Estimated by a model fitted to DFT

Within surrogate r²SCAN+rVV10, P63/mmc Hf(10-11) on a F-43m InP(110) substrate (remark: this method failed a lab check: work of separation) is found to have a work of interfacial separation of 2.67 J m-2.

Within surrogate r²SCAN+rVV10, Pm-3m YMg(100) on a Pnma SrIn2O4(001) substrate (remark: this method failed a lab check: work of separation) is found to have a work of interfacial separation of 2.61 J m-2.

Within surrogate r²SCAN+rVV10, the interface between Pt(111) and HfO2(110) (polar orthorhombic hafnia structure) (remark: this method failed a lab check: a work of adhesion's change between two substrates) is found to have a work of separation (WoS) of 1.7 J m-2.

R-3m LiPb(01-12) on a Fm-3m Cu(111) substrate was studied in surrogate r²SCAN+rVV10, where its work of interfacial separation equals 1.81 J m-2.